Approximate values: calculated results with some random noise added.

With the approximate r²SCAN functional, the (+/-) charge transition level above the VBM for a scandium-for-cerium substitution in ceria (CeO2) (remark: the host may rearrange around Sc_Ce(+1)) works out to about -0.1 eV.
The predicted (2+/+) charge transition level above the VBM for hydrogen in an interstitial position complexed with a gallium vacancy defect in beta-gallium oxide (C2/m) (remark: v_Ga–H_i(+2) can rearrange into a lower defect; the host may rearrange around v_Ga–H_i(+2); the host may rearrange around v_Ga–H_i(+1); v_Ga–H_i can rearrange into a lower defect), using approximate PBE0, is about 1.75 eV.
For the (2+/+) charge transition level above the VBM of nitrogen in an interstitial position complexed with a silicon-for-hafnium substitution in monoclinic hafnium oxide, approximate HSE06 yields about 2.4 eV.
Checked the approximate r²SCAN (2+/+) charge transition level above the VBM for a nitrogen vacancy defect complexed with a zinc-for-aluminum substitution in 2H-aluminum nitride and got 0.48 eV.
This section concerns a nitrogen-for-oxygen substitution complexed with a lanthanum-for-hafnium substitution in HZO (HfZrO4) (Pc, modeled as an ordered alloy), whose (0/2-) charge transition level above the VBM in approximate r²SCAN is 1.1 eV.
The predicted (-/2-) charge transition level above the VBM for oxygen in an interstitial position complexed with oxygen in an interstitial position in β-silicon nitride (remark: O_i–O_i can rearrange into a lower defect), using approximate PBE0, is about 3.35 eV.
The approximate r²SCAN prediction for the (+/0) charge transition level above the VBM of a substitutional antimony dopant complexed with a substitutional gold dopant in diamond cubic silicon is about -0.93 eV.
Modelling N on O's site next to Sr on La's site in hexagonal La2O3 (P-3m1) (remark: the host may rearrange around N_O–Sr_La(+4); N_O–Sr_La(+4) may not be converged) with approximate HSE06, one finds that the (4+/3+) charge transition level above the VBM is about 0.98 eV.
Here the (0/2-) charge transition level above the VBM for Si on N's site next to Si on N's site in β-Si3N4 (P63/m) is given by approximate r²SCAN as about 4.10 eV.
With the approximate HSE06 functional, the (-/3-) charge transition level above the VBM for C on Al's site in α-Al2O3 (R-3c) (remark: the host may rearrange around C_Al(-3)) works out to 5.97 eV.
Method: approximate r²SCAN; property: (+/-) charge transition level above the VBM; structure: O on N's site in wurtzite AlN (P63mc); value: about 4.79 eV.
The approximate PBE0 data give the (5+/3+) charge transition level above the VBM for a nitrogen-for-oxygen substitution complexed with a magnesium-for-hafnium substitution in hafnium oxide (HfO2) (Pca2_1) (remark: the host may rearrange around Mg_Hf–N_O(+5); Mg_Hf–N_O(+5) may not be converged) as 0.65 eV.
